ML estimates for materials that may not exist:

ML-DD-RSH-CAM run on Pd6Hg3As4S12 (R3), C on As's site (remark: further charges may be stable) finished: transition level above valence band (0/-1) = 0.60 eV
ML-HSE06 run on Na2H4TeO6 (C2/c), interstitial Na (remark: further charges may be stable) finished: transition level above valence band (0/-1) = 4.16 eV
ML-HSE06 run on trigonal Ge₃Se₂Te (P3m1), Sb dopant on a Te site (remark: further charges may be stable) finished: transition level above valence band (0/-1) = 0.00 eV
ML-r²SCAN with HSE06 band edges run on Hg2SnGeP4 (I-4), P vacancy (remark: further charges may be stable) finished: transition level above valence band (0/-1) = 0.48 eV
ML-DD-RSH-CAM run on monoclinic CsLaS₄Si (P2₁/m), Al dopant on a Si site (remark: further charges may be stable) finished: transition level above valence band (0/-1) = 1.28 eV
ML-r²SCAN+rVV10 with HSE06 band edges run on monoclinic Mg₃Se₂Te (Cc), N dopant on a Te site (remark: further charges may be stable) finished: transition level above valence band (0/-1) = 0.62 eV
ML-r²SCAN with HSE06 band edges run on tetragonal ordered Ga₀.₅Al₀.₅P (P4̄m2), interstitial P (remark: further charges may be stable) finished: transition level above valence band (0/-1) = 1.32 eV
ML-DD-RSH-CAM run on monoclinic GeO₆Se₂ (P2₁/c), Sb dopant on a Ge site (remark: further charges may be stable) finished: transition level above valence band (0/-1) = 5.49 eV
ML-r²SCAN+rVV10 with HSE06 band edges run on CsGa6Sb7 (P21), N on Sb's site (remark: further charges may be stable) finished: transition level above valence band (0/-1) = 0.61 eV
ML-r²SCAN with HSE06 band edges run on tetragonal AlC₂P (I4̄2d), vacant C site (remark: further charges may be stable) finished: transition level above valence band (0/-1) = 2.36 eV
ML-DD-RSH-CAM run on tetragonal Cu₂GeS₄Zn (I4̄2m), antisite Cu on the Zn sublattice (remark: further charges may be stable) finished: transition level above valence band (0/-1) = 0.80 eV
ML-HSE06 run on Cd3(AsO4)2 (P21/c), Si on As's site (remark: further charges may be stable) finished: transition level above valence band (0/-1) = 1.01 eV
ML-DD-RSH-CAM run on orthorhombic GeP₂ (Pbam), C dopant on a P site (remark: further charges may be stable) finished: transition level above valence band (0/-1) = 0.73 eV
ML-HSE06 run on orthorhombic Co₃NbSe₂Te₂ (Cmm2), antisite Co on the Nb sublattice (remark: further charges may be stable) finished: transition level above valence band (0/-1) = 0.42 eV
ML-r²SCAN with HSE06 band edges run on monoclinic IrSSi (P2₁/c), C dopant on a S site (remark: further charges may be stable) finished: transition level above valence band (0/-1) = 0.50 eV
ML-HSE06 run on orthorhombic B₄CaS₇ (Pmn2₁), Be dopant on a B site (remark: further charges may be stable) finished: transition level above valence band (0/-1) = 0.44 eV
ML-HSE06 run on hexagonal TeZn (P6₃mc), Ge dopant on a Te site (remark: further charges may be stable) finished: transition level above valence band (0/-1) = 0.64 eV
ML-HSE06 run on Sr6CaHf(BO3)6 (R-3), Si on Hf's site (remark: further charges may be stable) finished: transition level above valence band (0/-1) = 4.97 eV
ML-r²SCAN with HSE06 band edges run on SiSn (P3m1), As on Sn's site (remark: further charges may be stable) finished: transition level above valence band (0/-1) = 0.67 eV
ML-r²SCAN+rVV10 with HSE06 band edges run on rhombohedral PbSnTe₂ (R3m), N dopant on a Te site (remark: further charges may be stable) finished: transition level above valence band (0/-1) = 0.00 eV
ML-r²SCAN with HSE06 band edges run on Zn2Al2O5 (P-4m2), Al vacancy (remark: further charges may be stable) finished: transition level above valence band (0/-1) = 1.14 eV
ML-HSE06 run on monoclinic AlAsF₆InN (P2₁/m), vacant F site (remark: further charges may be stable) finished: transition level above valence band (0/-1) = 3.25 eV
ML-HSE06 run on cubic Ba₂O₆TiZr (Fm3̄m), Al dopant on a Zr site (remark: further charges may be stable) finished: transition level above valence band (0/-1) = 0.56 eV
ML-r²SCAN with HSE06 band edges run on triclinic BrF₃SnSr (P1̄), Rh dopant on a F site (remark: further charges may be stable) finished: transition level above valence band (0/-1) = 1.85 eV
ML-r²SCAN with HSE06 band edges run on Sr3B2N4 (I4/mmm), N on Sr's site (remark: further charges may be stable) finished: transition level above valence band (0/-1) = 1.22 eV
ML-r²SCAN with HSE06 band edges run on orthorhombic Al₂CaO₄ (Cmcm), Zr dopant on an Al site (remark: further charges may be stable) finished: transition level above valence band (0/-1) = 6.26 eV
ML-HSE06 run on Mg2ZnP2 (P3m1), Sc on Mg's site (remark: further charges may be stable) finished: transition level above valence band (0/-1) = 1.63 eV
ML-r²SCAN with HSE06 band edges run on orthorhombic Al₄O₇Sn (Pmn2₁), antisite Al on the Sn sublattice (remark: further charges may be stable) finished: transition level above valence band (0/-1) = 4.45 eV
ML-HSE06 run on orthorhombic BeHfN₂ (Pna2₁), antisite N on the Hf sublattice (remark: further charges may be stable) finished: transition level above valence band (0/-1) = 2.08 eV
ML-r²SCAN with HSE06 band edges run on monoclinic Al₂Se₃ (Cc), P dopant on a Se site (remark: further charges may be stable) finished: transition level above valence band (0/-1) = 0.79 eV
ML-DD-RSH-CAM run on Sr2MgBiSb (Cmc21), C on Bi's site (remark: further charges may be stable) finished: transition level above valence band (0/-1) = 0.54 eV
ML-HSE06 run on monoclinic FLuO₃Te (P2₁/m), antisite O on the F sublattice (remark: further charges may be stable) finished: transition level above valence band (0/-1) = 1.27 eV